Estimated by a model fitted to DFT

formula; method; remark; work of separation [J/m²]
hexagonal Mg(0001) on top of cubic RbAu(100); ML-estimated r2SCAN+rVV10; this method failed a lab check: work of separation; 1